Estimated by a model fitted to DFT

compound; space group; system; theory; remark; result
β-Ga2O3; -; complex of Mo replacing a Ga atom and a Zr_Ga substitution; estimated HSE06; shallow levels aren't counted; transition level for +3/+2 relative to the VBM 1.7 eV
germanium; -; nearest-neighbor pair of a Te atom occupying a Ge site and F at a Ge site; ML-estimated HSE06; -; binding energy (positive if they attract) (F_Ge(-1) + Te_Ge(+2) + e⁻ → F_Ge–Te_Ge(0)) 2.04 eV
monoclinic HfO2; -; Ta on the Hf sublattice paired with K at an interstitial site at nearest-neighbour distance; ML-predicted HSE06; shallow levels aren't counted; (+2/+1) level measured from the valence band maximum 4.26 eV
bixbyite In2O3; Ia-3; nearest-neighbour pair of one Mo atom in place of a host In atom and substitutional W on the In site; surrogate HSE06; -; defect-pair binding energy for Mo_In(+3) + W_In(+3) → Mo_In–W_In(+6) -2.61 eV
orthorhombic Si2N2O; -; sodium atom at an interstitial site beside a nitrogen atom at an interstitial site; ML-predicted HSE06; -; stabilization energy of the pair in N_i(0) + Na_i(+1) → N_i–Na_i(+1) 0.47 eV
zinc-blende InP; F-43m; interstitial Co in the first coordination shell of the V_In defect; ML-estimated HSE06; -; E_B (neutral) 2.65 eV
zinc-blende GaP; -; lanthanum on the gallium site paired with zinc on the gallium site; ML-predicted HSE06; -; defect-pair binding energy for La_Ga(0) + Zn_Ga(-1) + h⁺ → La_Ga–Zn_Ga(0) 0.2 eV
4H-SiC; -; complex of a B_Si substitution and a Li_i interstitial; surrogate HSE06; -; binding energy (attraction positive) for B_Si(-1) + Li_i(+1) → B_Si–Li_i(0) 1.28 eV
rutile GeO2; -; Ca on Ge's site next to Sb on Ge's site; surrogate HSE06; -; binding energy (positive if they attract) (between neutral defects) 3.38 eV
Al2O3; -; 0 state of W_Al bound to a nearest-neighbour Al vacancy, θ-phase; estimated r2SCAN; -; long-range migration barrier 3.04 eV
2H-WS2; -; Re on W's site next to a vacancy of S; ML-HSE06; -; binding energy (positive if they attract) (Re_W(+1) + v_S(0) → Re_W–v_S(+1)) 0.02 eV
zinc-blende BAs; -; O substituting for As next to the S_As substitutional defect; ML-estimated HSE06; -; binding energy of the neutral pair 1.59 eV